# Properties predicted by machine learning for known or invented materials

* MgIr2F8 (C2/m): ML-r2SCAN+U elastic stiffness constant C12 39 GPa
* BaRh3GeB (No. 63): ML-DFT-r2SCAN elastic stiffness constant C12 79 GPa
* HfPtZn (No. 63): ML-DFT-r2SCAN elastic stiffness constant C12 132 GPa
* 6H-perovskite Ba3Ir2FeO9: ML-DFT-r2SCAN elastic stiffness constant C12 101 GPa